Estimated by a model fitted to DFT

formula  symmetry  case  theory  remark  result
wurtzite AlN  P63mc  Sc on Al's site next to interstitial Co  surrogate HSE06  shallow levels aren't counted  charge-state transition level (2+/+) referenced to the VBM 1.59 eV
zinc-blende BN  -  As-Sn pair (As_{N}–Sn_{B})  ML-HSE06  -  binding energy of the complex (As_{N}^2+ + Sn_{B}^+ → (As_{N}-Sn_{B})^3+, > 0 is attractive) -1.11 eV
baddeleyite (ZrO2)  -  Cu-Ti pair (Cu_{Zr}–Ti_{Zr})  estimated HSE06  shallow levels aren't counted  charge-state transition level (2+/+) referenced to the VBM 0.32 eV
bixbyite In2O3  -  S-H pair (S_{O}–H_{i})  estimated HSE06  shallow levels aren't counted  charge-state transition level (3+/+) referenced to the VBM 1.24 eV
wurtzite GaN  -  In-La pair (In_{Ga}–La_{Ga})  estimated HSE06  shallow levels aren't counted  charge-state transition level (+/0) referenced to the VBM 0.21 eV
zinc-blende AlAs  -  Be-Cr pair (Be_{Al}–Cr_{i})  estimated HSE06  shallow levels aren't counted  charge-state transition level (0/-) referenced to the VBM 1.9 eV
cubic BAs  F-43m  Na on B's site next to Na on B's site  estimated HSE06  -  binding energy of the complex (neutral pair from neutral constituents, > 0 is attractive) 1.34 eV
alpha-quartz SiO2  P3221  interstitial Cu next to interstitial H  ML-predicted HSE06  shallow levels aren't counted  charge-state transition level (2+/0) referenced to the VBM 3.42 eV
Al2O3  R-3c  Sc migration by the interstitial mechanism, corundum, charge +1  ML-r2SCAN  -  migration barrier 2.63 eV
wurtzite BeO  P63mc  Nb on Be's site next to interstitial N  ML-HSE06  -  binding energy of the complex (Nb_{Be}^- + N_{i}^- → (Nb_{Be}-N_{i})^2-, > 0 is attractive) 3.11 eV
Y3Al5O12  Ia-3d  Ca migration by the interstitial mechanism, garnet, charge +2  ML-estimated r2SCAN  -  migration barrier 0.91 eV
diamond cubic Si  -  K-Sn pair (K_{Si}–Sn_{Si})  ML-predicted HSE06  shallow levels aren't counted  charge-state transition level (2+/+) referenced to the VBM 0.11 eV
cubic Y2O3  Ia-3, No. 206  Cu_{i} migration, bixbyite, +2 charge state  ML-HSE06  -  migration barrier 1.34 eV
cuprite Cu2O  -  N-vacancy pair (N_{O}–V_{Cu})  ML-HSE06  shallow levels aren't counted  charge-state transition level (0/-) referenced to the VBM 0.96 eV
wurtzite ZnO  P63mc  As on Zn's site next to S on O's site  ML-estimated HSE06  -  binding energy of the complex (Fermi energy at mid-gap, > 0 is attractive) 0.13 eV
cubic Sc2O3  Ia-3, No. 206  Ta-H pair (Ta_{Sc}–H_{i})  ML-HSE06  -  binding energy of the complex (neutral pair from neutral constituents, > 0 is attractive) 3.31 eV